# A fitted model's guesses (not first-principles results)

- SmCu2Ge (Pnma): ML-r2SCAN meta-GGA imaginary part of the dielectric constant at a wavelength of 633 nm 21.4
- Zr2PtRh3Sb4 (P-4m2): ML-r2SCAN meta-GGA imaginary part of the dielectric constant at a wavelength of 633 nm 20.5
- Sc4Al3Si (Pmm2): ML-r2SCAN meta-GGA imaginary part of the dielectric constant at a wavelength of 633 nm 14.0
- Ca8Zn4InGa (P3m1): ML-r2SCAN meta-GGA imaginary part of the dielectric constant at a wavelength of 633 nm 9.9
- MnMoN2 (P63/mmc): ML-r2SCAN meta-GGA imaginary part of the dielectric constant at a wavelength of 633 nm 11.4
- Zr9TaV2SnN9 (P4/nmm): ML-r2SCAN meta-GGA imaginary part of the dielectric constant at a wavelength of 633 nm 15.8
- ScSmAl (R-3m): ML-r2SCAN meta-GGA imaginary part of the dielectric constant at a wavelength of 633 nm 20.3
- Ba3Ta (I41/a): ML-r2SCAN meta-GGA imaginary part of the dielectric constant at a wavelength of 633 nm 13.4
- Pd9AlBi2 (Pm-3m): ML-r2SCAN meta-GGA imaginary part of the dielectric constant at a wavelength of 633 nm 39.5
- Cd2Sc2Sn2O (I4/mmm): ML-r2SCAN meta-GGA imaginary part of the dielectric constant at a wavelength of 633 nm 21.3
- HfCu4In (F-43m): ML-r2SCAN meta-GGA imaginary part of the dielectric constant at a wavelength of 633 nm 35.6
- Ba2MgAg6Zn (C2/m): ML-r2SCAN meta-GGA imaginary part of the dielectric constant at a wavelength of 633 nm 11.8
- CaMg4Zr2Nb3Cu (I-42m): ML-r2SCAN meta-GGA imaginary part of the dielectric constant at a wavelength of 633 nm 21.9
- ZrNiRhZn (F-43m): ML-r2SCAN meta-GGA imaginary part of the dielectric constant at a wavelength of 633 nm 14.1
- La2RhAu (P21/m): ML-r2SCAN meta-GGA imaginary part of the dielectric constant at a wavelength of 633 nm 18.7
- AgZr2S4 (Fd-3m): ML-r2SCAN meta-GGA imaginary part of the dielectric constant at a wavelength of 633 nm 2.5
- FePd4 (P42/nmc): ML-r2SCAN meta-GGA imaginary part of the dielectric constant at a wavelength of 633 nm 24.5
- ScNbVRh (P4mm): ML-r2SCAN meta-GGA imaginary part of the dielectric constant at a wavelength of 633 nm 24.2
- Pd5InSe (P4/mmm): ML-r2SCAN meta-GGA imaginary part of the dielectric constant at a wavelength of 633 nm 21.6
- Sr2CdZn3 (P-1): ML-r2SCAN meta-GGA imaginary part of the dielectric constant at a wavelength of 633 nm 12.7
- Ba2Al18In2Sn5Ru4 (P6/mmm): ML-r2SCAN meta-GGA imaginary part of the dielectric constant at a wavelength of 633 nm 27.9
- SrGe3 (P63/mmc): ML-r2SCAN meta-GGA imaginary part of the dielectric constant at a wavelength of 633 nm 16.9
- Zr2Nb2V5Cd (P4/mmm): ML-r2SCAN meta-GGA imaginary part of the dielectric constant at a wavelength of 633 nm 24.9
- Ta2NiGa3 (P63/mmc): ML-r2SCAN meta-GGA imaginary part of the dielectric constant at a wavelength of 633 nm 19.9
- BiTiMoV (F-43m): ML-r2SCAN meta-GGA imaginary part of the dielectric constant at a wavelength of 633 nm 30.3
- Er2PtGa6 (Amm2): ML-r2SCAN meta-GGA imaginary part of the dielectric constant at a wavelength of 633 nm 28.1
- Mg2AlRhGe2 (Ibam): ML-r2SCAN meta-GGA imaginary part of the dielectric constant at a wavelength of 633 nm 13.1
- Sc2MnIn2 (I4/mmm): ML-r2SCAN meta-GGA imaginary part of the dielectric constant at a wavelength of 633 nm 17.3
- AlZr7N8 (Fm-3m): ML-r2SCAN meta-GGA imaginary part of the dielectric constant at a wavelength of 633 nm 2.5
- EuAu10Bi (Pmmm): ML-r2SCAN meta-GGA imaginary part of the dielectric constant at a wavelength of 633 nm 15.8
- La4Mg6Zn3Te2Pd3 (P63/mmc): ML-r2SCAN meta-GGA imaginary part of the dielectric constant at a wavelength of 633 nm 14.6
- Li2Y2MgFeGe2Pd (P4/mmm): ML-r2SCAN meta-GGA imaginary part of the dielectric constant at a wavelength of 633 nm 17.4